# Learned estimates of DFT results for materials that may not exist (not first-principles results)

With ML-r²SCAN+D3, we obtain for a-As<sub>36</sub>Sb<sub>52</sub>S<sub>12</sub> (remark: a learned potential made the glass) a predicted gap without tail states of 1.08 eV. With ML-HSE06, we obtain for amorphous 58.7La<sub>2</sub>O<sub>3</sub>–31.7SiO<sub>2</sub>–9.5TiO<sub>2</sub> (mol%) (remark: a learned potential made the glass) a predicted bandgap with tail states of 5.07 eV. Calculations on a-Si<sub>12</sub>Sb<sub>5</sub>Se<sub>83</sub> with ML-r²SCAN+D3 (remark: a learned potential made the glass) yield a predicted gap without tail states of 1.65 eV. With ML-r2SCAN, we obtain for amorphous 49.4TiO<sub>2</sub>–32.9TeO<sub>2</sub>–11.2La<sub>2</sub>O<sub>3</sub>–6.5Y<sub>2</sub>O<sub>3</sub> (mol%) (remark: a learned potential made the glass) a predicted bandgap with tail states of 2.83 eV. Calculations on amorphous 53SiO<sub>2</sub>–41SrO–6TiO<sub>2</sub> (mol%) with ML-r2SCAN (remark: a learned potential made the glass) yield a predicted bandgap with tail states of 3.55 eV. Calculations on a-Si<sub>0.57</sub>La<sub>0.27</sub>Sc<sub>0.16</sub>O<sub>1.007</sub>N<sub>0.519</sub> with ML-HSE06 (remark: a learned potential made the glass) yield a predicted bandgap with tail states of 4.27 eV. Calculations on amorphous As44S12Te44 with ML-r²SCAN+D3 (remark: a learned potential made the glass) yield a predicted gap without tail states of 1.13 eV. With ML-r2SCAN, we obtain for a-Si<sub>0.62</sub>Al<sub>0.3</sub>Sc<sub>0.08</sub>O<sub>1.041</sub>N<sub>0.513</sub> (remark: a learned potential made the glass) a predicted bandgap with tail states of 3.16 eV. Calculations on a-Si<sub>10</sub>Ge<sub>9</sub>Te<sub>81</sub> with ML-HSE06 (remark: a learned potential made the glass) yield a predicted gap without tail states of 1.34 eV. Calculations on amorphous Si70Al17N13 oxide with ML-r2SCAN (remark: a learned potential made the glass) yield a predicted bandgap with tail states of 4.36 eV. With ML-r²SCAN+D3, we obtain for a-Sb<sub>34</sub>Ga<sub>9</sub>S<sub>57</sub> (remark: a learned potential made the glass) a predicted gap without tail states of 1.70 eV. Calculations on amorphous 34.2Sc<sub>2</sub>O<sub>3</sub>–65.8SiO<sub>2</sub> (mol%) with ML-HSE06 (remark: a learned potential made the glass) yield a predicted bandgap with tail states of 5.54 eV.